Surrogate-model predictions

crystal, method, remark, result
film of CuI(11-20) (P6_3mc) on BaTiF6(10-10) (R-3m), surrogate r2SCAN+rVV10, -, interface separation energy 0.2 J/m^2
film of Mo3Al2C(110) (P4_132) on CaO2(001) (I4/mmm), surrogate r2SCAN+rVV10, this method failed a lab check: work of separation, interface separation energy 6.4 J/m^2
film of VH2(110) (Fm-3m) on LaAlO3(10-14) (R-3c), surrogate r2SCAN+rVV10, this method failed a lab check: work of separation, interface separation energy 1.6 J/m^2
Fm-3m Co2FeAl(110) on Pnnm FeAs2(001), surrogate r2SCAN+rVV10, this method failed a lab check: work of separation, interface separation energy 3.1 J/m^2
film of Cu(110) (Fm-3m) on Fe3Al(100) (Fm-3m), surrogate r2SCAN+rVV10, -, interface separation energy 3.4 J/m^2
TiAl(101)/Y2SiO5(001) (X2 oxyorthosilicate type), surrogate r2SCAN+rVV10, this method failed a lab check: a work of adhesion's change between two substrates, work of interfacial separation per unit area 1.2 J/m^2
film of FePt(001) (P4/mmm) on CoSn(10-10) (P6/mmm), surrogate r2SCAN+rVV10, -, interface separation energy 3.9 J/m^2
film of NiSb(0001) (P6_3/mmc) on YCuO2(10-10) (P6_3/mmc), surrogate r2SCAN+rVV10, this method failed a lab check: work of separation, interface separation energy 1.7 J/m^2
film of MgCu2(100) (Fd-3m) on ZnAl2Se4(001) (I-4), surrogate r2SCAN+rVV10, this method failed a lab check: work of separation, interface separation energy 1.4 J/m^2
film of SrCaSi(001) (Pnma) on RbSmS2(0001) (R-3m), surrogate r2SCAN+rVV10, -, interface separation energy 0.7 J/m^2
film of Nb3S4(10-10) (P6_3/m) on TlCl(110) (Pm-3m), surrogate r2SCAN+rVV10, this method failed a lab check: work of separation, interface separation energy 1.1 J/m^2
film of Sn(100) (I4_1/amd) on MgGeP2(110) (I-42d), surrogate r2SCAN+rVV10, this method failed a lab check: work of separation, interface separation energy 0.8 J/m^2